Machine-learning estimates, not calculations

[ML-HSE06] sapphire (Al2O3), Si atom occupying an Al site paired with a Cu interstitial: binding energy (Fermi level at the conduction band's bottom) = 1.58 eV
[surrogate HSE06] 4H-SiC, one Co atom in place of a host Si atom and Ti substituting for C on neighbouring sites (remark: shallow levels aren't counted): +3/+2 level relative to the VBM = 0 eV
[ML-predicted HSE06] beta-Ga2O3, Nb_Ga-Zn_Ga complex (remark: shallow levels aren't counted): E_C − ε(+2/+1) = 3.92 eV
[ML-HSE06] monoclinic ZrO2 [P21/c], complex of B substituting for Zr and a Cu atom at an interstitial site: fixed-charge binding energy (q = +1) = 1.9 eV
[surrogate HSE06] monoclinic HfO2 [P21/c], interstitial F beside an As atom occupying an O site: binding energy of the complex formed via As_O(+7) + F_i(-1) → As_O–F_i(+6) = 2.77 eV
[surrogate HSE06] wurtzite AlN, As_N-Li_Al pair: binding energy when E_F lies at the valence band's top = 5.48 eV
[surrogate HSE06] wurtzite GaN, O replacing a N atom next to a Ta atom occupying a Ga site (remark: shallow levels aren't counted): transition level for +2/+1 relative to the VBM = 2.19 eV